Estimates for ideal, clean interfaces

Q: What does ML-estimated r2SCAN+rVV10 give for the C2/c Cu6Sn5(110)/P6/mmm YCo5(0001) interface?
A: The work of separation (WoS) is 3.2 J/m².

Q: What does ML-estimated r2SCAN+rVV10 give for the Fm-3m Pt(110)/P6/mmm YCo5(10-10) interface?
A: The work of separation (WoS) is 4.5 J/m².

Q: What does ML-estimated r2SCAN+rVV10 give for P-3m1 Co2AlSi2(11-20) on R-3m Ba3As2O8(01-12) (remark: this method failed a lab check: work of separation)?
A: The work of separation (WoS) is 0.8 J/m².

Task: estimate the ML-estimated r2SCAN+rVV10 result for the Pm-3m TmIn3(100)/I4/mmm Ba4As2O(001) interface (remark: this method failed a lab check: work of separation).
Answer: work of separation (WoS) 1 J/m²

Q: What does ML-estimated r2SCAN+rVV10 give for Sc(0001)/B-terminated CuAl2-type W2B(001) (remark: this method has passed no lab check, and failed one on pairs that react)?
A: The interfacial cleavage energy is 4.2 J/m².

Task: estimate the ML-estimated r2SCAN+rVV10 result for I41md NbAs(001) on Pna21 MgSiN2(010) (remark: this method failed a lab check: work of separation).
Answer: work of separation (WoS) 2.7 J/m²

Task: estimate the ML-estimated r2SCAN+rVV10 result for the I4/mmm MoSi2(110)/R-3m As(0001) interface.
Answer: work of separation (WoS) 1.2 J/m²

Task: estimate the ML-estimated r2SCAN+rVV10 result for the F-43m ZnTe(110)/I4/mmm Ba2ZrO4(001) interface.
Answer: work of separation (WoS) 0.4 J/m²

Q: What does ML-estimated r2SCAN+rVV10 give for the F-43m InP(100)/Fd-3m ZnGa2O4(100) interface?
A: The work of separation (WoS) is 2.3 J/m².

Q: What does ML-estimated r2SCAN+rVV10 give for the P6/mmm TaB2(10-12)/Pna2_1 ZnGeN2(100) interface (remark: this method failed a lab check: work of separation)?
A: The work of separation (WoS) is 2.5 J/m².

Q: What does ML-estimated r2SCAN+rVV10 give for the P2_1/c Pt5Se4(001)/C2/c GdNbO4(110) interface (remark: this method failed a lab check: work of separation)?
A: The work of separation (WoS) is 0.7 J/m².

Q: What does ML-estimated r2SCAN+rVV10 give for Fm-3m Pt(111) on Im-3m Nb(100)?
A: The work of separation (WoS) is 5.4 J/m².

Task: estimate the ML-estimated r2SCAN+rVV10 result for the P4/mbm Mo3B2(110)/Imma BaAg2(112) interface.
Answer: work of separation (WoS) 2.6 J/m²

Q: What does ML-estimated r2SCAN+rVV10 give for P4/mmm MnGa(001) on Fd-3m La2Sn2O7(100) (remark: this method failed a lab check: work of separation)?
A: The work of separation (WoS) is 2.5 J/m².

Q: What does ML-estimated r2SCAN+rVV10 give for the Pm-3m TiIr3(100)/P4/nmm WO3(001) interface (remark: this method failed a lab check: work of separation)?
A: The work of separation (WoS) is 1.8 J/m².

Q: What does ML-estimated r2SCAN+rVV10 give for Ni(111)/WC-terminated ζ-Fe2N-type W2C(110) (remark: this method has passed no lab check, and failed one on pairs that react)?
A: The interfacial cleavage energy is 4.1 J/m².